Surrogate-model predictions (not first-principles results).

| Crystal | Space group | Functional | Volume-specific absorption cross-section σ_abs/V of a small sphere in H₂O (400–700 nm) [μm²/μm³] |
|---|---|---|---|
| PbSnAgCuLa4 | P4/mmm | ML-r2SCAN | 18.8 |
| Sr6Au5P | Immm | ML-r2SCAN | 30.5 |
| HfPd6Cu5 | Cmmm | ML-r2SCAN | 14.4 |
| La2Ga5Pb | Cmcm | ML-r2SCAN | 11.7 |
| Y-Sc-Al compound Y4ScAl2 | R-3m | ML-r2SCAN | 18.1 |
| nickel silver rhodium oxide NiAgRhO2 | I4/mmm | ML-r2SCAN | 21.5 |
| ordered Mg0.5Cd0.5 | Cmmm | ML-r2SCAN | 6.05 |
| Ti-Rh-Mg compound Ti3Rh2Mg3 | P-62m | ML-r2SCAN | 16.7 |
| chromium manganese titanium nitride CrMn2TiN | P4/mmm | ML-r2SCAN | 13.0 |
| Au4Zn3Sn | R-3m | ML-r2SCAN | 9.6 |
| thorium vanadium boride Th2VB6 | P6/mmm | ML-r2SCAN | 12.6 |
| BaRh2P4 | Fddd | ML-r2SCAN | 14.1 |
| Sc4RhZn2In | R-3m | ML-r2SCAN | 16.9 |
| Ca4SnO2 | Pnma | ML-r2SCAN | 15.2 |
| Mg-Al-Ga compound MgAl2Ga5 | Immm | ML-r2SCAN | 4.08 |
| Ag-Nb compound Ag8Nb | I4/mmm | ML-r2SCAN | 20.9 |
| V-Pt compound VPt8 | I41md | ML-r2SCAN | 8.83 |
| Hf-Ir-Zn compound HfIr5Zn4 | P3m1 | ML-r2SCAN | 15.6 |
| Sc-Au-Ga compound ScAuGa2 | Cmcm | ML-r2SCAN | 11.9 |
| N5CaMg4 | P4/mmm | ML-r2SCAN | 25.6 |
| Sr-Rh-Zn compound SrRh2Zn2 | C2/m | ML-r2SCAN | 18.3 |
| Y-Ir-Ga compound Y6Ir2Ga | Immm | ML-r2SCAN | 16.9 |
| Li-Ca-Y-Ag compound Li2CaYAg3 | Pmm2 | ML-r2SCAN | 42.0 |
| calcium indium germanide Ca2InGe2 | Pm | ML-r2SCAN | 13.1 |
| La-In compound LaIn3 | Pm-3m | ML-r2SCAN | 17.0 |
| Mo-Al-Ga compound Mo3Al4Ga | Pmmm | ML-r2SCAN | 13.8 |
| zirconium rhodium gallium carbide Zr4RhGaC2 | P1 | ML-r2SCAN | 14.8 |
| Sc2Pd7Zn12 | P-6 | ML-r2SCAN | 20.0 |
| Ni4ZnZr21Ge3B9 | P31m | ML-r2SCAN | 14.7 |
| MgPdAuAl | F-43m | ML-r2SCAN | 24.6 |
| Sc-Ni-Ga compound Sc4Ni3Ga | Im-3m | ML-r2SCAN | 16.5 |
| Ca-Cu-Au-Ga compound Ca2CuAu3Ga4 | P-4m2 | ML-r2SCAN | 25.0 |